Estimates, from a fitted model

ML-estimated formation enthalpy [eV/atom]:
platinum(II) iodide is -0.16
Hg3TiCs5Br6Cl9 is -1.6
MoTa12O33 is -2.9
monoclinic As0.05Sb7.95S8.1 (C2/c) is -0.26
KGd(WSe4)2 is -0.8
Rb2Se2 is -1.1
Li5Co3GeO9 is -1.9
Pb3Cd2Na12Cl28 is -1.6
RhBi2Br9 is -0.68
SnAg2FeSe4 is -0.31
Au11Y is -0.22
Ag2AuSn is -0.08
Cd3Dy4Zn2O11 is -2.7
Rb3Bi7Se12 is -0.57
beryllium carbonate is -2.2
SiMoO4 is -2.5